Estimated by a model fitted to DFT

Compound & Theory & Remark & Work of separation [J m⁻²] \\
\hline
NdMg2 (111) (Fd-3m) on top of ScNi2 (111) (Fd-3m) & ML-estimated r2SCAN+rVV10 & - & 2.9 \\
TiTc (110) (Pm-3m) on top of Ir2P (110) (Fm-3m) & ML-estimated r2SCAN+rVV10 & - & 4.99 \\
TiAl3 (001) (I4/mmm) on top of LuIr2 (111) (Fd-3m) & ML-estimated r2SCAN+rVV10 & - & 4.6 \\
Sr (001)/thortveitite-type Y2Si2O7 (110) & ML-estimated r2SCAN+rVV10 & this method failed a lab check: a work of adhesion's change between two substrates & 0.82 \\
Mo3B2 (110) (P4/mbm) on top of MoSi2 (101) (I4/mmm) & ML-estimated r2SCAN+rVV10 & - & 5.25 \\
Zn (0001)/C (001) (diamond type) & ML-estimated r2SCAN+rVV10 & this method failed its lab check & 1.61 \\
Fm-3m Co2MnSi(111) on P-6m2 MoC(10-10) & ML-estimated r2SCAN+rVV10 & - & 4.81 \\
Hf3Si2 (100) (P4/mbm) on top of Cu (110) (Fm-3m) & ML-estimated r2SCAN+rVV10 & - & 3.82 \\
Pd2B (010) (Pnnm) on top of AgI (100) (F-43m) & ML-estimated r2SCAN+rVV10 & this method failed a lab check: work of separation & 1.21 \\
Hf2Ge (112) (I4/mcm) on top of MoS2 (0001) (P63/mmc) & ML-estimated r2SCAN+rVV10 & this method failed a lab check: work of separation & 1.29 \\
Zr2Se (010) (Pnnm) on top of Mo2C (101) (Pbcn) & ML-estimated r2SCAN+rVV10 & - & 3.84 \\
PdGe (101) (Pnma) on top of HfTe2 (0001) (P-3m1) & ML-estimated r2SCAN+rVV10 & - & 0.8 \\
Pnma Ni2Si(100) on P42/mnm GeO2(100) & ML-estimated r2SCAN+rVV10 & this method failed a lab check: work of separation & 1.06 \\
CuPd (110)/ζ-Fe2N-type Mo2C (110) & ML-estimated r2SCAN+rVV10 & this method has passed no lab check, and failed one on pairs that react & 3.76 \\
P4/nmm TaMoN(001) on I4/mcm Mo5Si3(100) & ML-estimated r2SCAN+rVV10 & - & 2.49 \\
Fe (111) (Im-3m) on top of KAuO2 (001) (Pmmm) & ML-estimated r2SCAN+rVV10 & this method failed a lab check: work of separation & 0.12 \\
GeSe (100) (Pnma) on top of ZnS (0001)A (P63mc) & ML-estimated r2SCAN+rVV10 & - & 0.28 \\
Cmcm Pd3Te2(010) on Pnma LaLuO3(001) & ML-estimated r2SCAN+rVV10 & this method failed a lab check: work of separation & 1.04 \\
TmAu (111) (Pm-3m) on top of BaAgSb (0001) (P63/mmc) & ML-estimated r2SCAN+rVV10 & this method failed a lab check: work of separation & 1.21 \\
TaSi2 (10-10) (P6422) on top of Pt (111) (Fm-3m) & ML-estimated r2SCAN+rVV10 & - & 4.68 \\
ErMg (111) (Pm-3m) on top of KCl (100) (Fm-3m) & ML-estimated r2SCAN+rVV10 & this method failed a lab check: work of separation & 0.43 \\
LaMg (100) (Pm-3m) on top of CrB4 (100) (Pnnm) & ML-estimated r2SCAN+rVV10 & - & 3.97 \\
MoO2 (001) (P42/mnm) on top of Tc (0001) (P63/mmc) & ML-estimated r2SCAN+rVV10 & - & 2.47 \\
Cr5B3 (001) (I4/mcm) on top of Bi2TeO6 (010) (Cmce) & ML-estimated r2SCAN+rVV10 & this method failed a lab check: work of separation & 4.15 \\